rhombohedral Ti3Ni4Sb4 [R3, #146], temperature: 300 by ML-r2SCAN -> mean lattice thermal conductivity with one isotope of each element at 300 K by the Boltzmann equation in r2SCAN 9.7 W/(m K)
HgZn3Se3S [R3m], at 300 K by ML-r2SCAN -> isotopically pure lattice thermal conductivity 2.87 W/(m K)
TlScBr4 [P21/c], temperature: 300 by ML-r2SCAN -> mean lattice thermal conductivity with one isotope of each element at 300 K by the Boltzmann equation in r2SCAN 0.308 W/(m K)
orthorhombic Al3Ga9As4Se12 [Amm2, #38], temperature: 300 by ML-r²SCAN+rVV10 -> mean lattice thermal conductivity with one isotope of each element at 300 K by the Boltzmann equation in r2SCAN 6.2 W/(m K)
orthorhombic Co2(SO3)F2 [Pnma, #62], at 300 K by ML-r²SCAN+U -> isotopically pure lattice thermal conductivity 3.6 W/(m K)
monoclinic LaGaGe2O7 [P21/c, #14], at 300 K by ML-r2SCAN -> isotopically pure lattice thermal conductivity 4.1 W/(m K)
orthorhombic Cs5Au5HgBi4 [Fdd2, #43] by ML-r2SCAN -> mean lattice thermal conductivity with one isotope of each element at 300 K by the Boltzmann equation in r2SCAN 0.240 W/(m K)
ZrGe2O6 [C2/m], temperature: 300 by ML-r2SCAN -> mean lattice thermal conductivity with one isotope of each element at 300 K by the Boltzmann equation in r2SCAN 14.7 W/(m K)